# Properties predicted by machine learning for known or invented materials (not first-principles results)

Compound	Space group	System	Functional	Remark	Result
In0.0625Al0.9375As0.5P0.5/GaAs1−xPx (x = 0.375) heterostructure on GaP(110)	-	-	ML-HSE06 + SOC	this method failed a lab check	valence band offset (first layer relative to the second layer) -0.61 eV
CdTa on top of a-ZrO2, interfacial oxygen 2 nm⁻²	-	-	ML-DFT-r2SCAN	a learned potential made the glass; this method failed a lab check	metal gate effective work function 3.90 eV
hexagonal Ga	P63/mmc	Ag in dilute solid solution	ML-DFT-r2SCAN	-	heat of solution ΔH_sol from the pure element 0.40 eV
trigonal SrCa2P2	P-3m1	substitutional lithium on the calcium site	ML-r²SCAN+rVV10 with HSE06 band edges	further charges may be stable	E(1-/0) - E_VBM 0.38 eV
hexagonal Mn2SbPo	P-6m2	-	ML-DFT-r2SCAN	-	estimated energy gap 0.00 eV
2L-In2Te5 (SG 15)	-	-	ML-r²SCAN+rVV10	this method failed a lab check	W_sep 0.283 J/m^2
LaH2 on Si(110)	-	-	ML-DFT-r2SCAN	-	interfacial energy 0.19 J/m^2
orthorhombic Mo3Ru2Si5	Pmmn	-	ML-DFT-r2SCAN	-	heat of formation -0.48 eV atom⁻¹
amorphous In30.1Ta7.1O62.8	-	-	ML-r²SCAN+rVV10	a learned potential made the glass	ρ 7.24 g/cm³
Mg3Hf2O7	Cmc21	-	ML-DFT-r2SCAN	-	me* 0.73 m₀
monoclinic Ag2LiPaS4	P2/m	-	ML-DFT-HSE06	-	estimated energy gap 1.54 eV
Co(0001) on CaWO4(001) (scheelite structure)	-	-	ML-r²SCAN+rVV10 with HSE06 band edges	-	Ec − EF at the interface 1.36 eV
(0001) trigonal Ti3VAg2N2 surface	P3m1	-	ML-RPBE	-	DFT-RPBE adsorption energy E_ads of N 0.50 eV
rock-salt NaI(100)/cubic ScF3(100)	-	-	ML-r²SCAN+rVV10	this method failed a lab check	ideal work of separation 0.44 J/m^2
MnV2Se4	Fdd2	-	ML-DFT-r2SCAN	-	heat of formation -0.97 eV atom⁻¹
orthorhombic Ba3Eu3Ti3B2N10	Cmce	-	ML-DFT-PBEsol	-	estimated energy gap 0.00 eV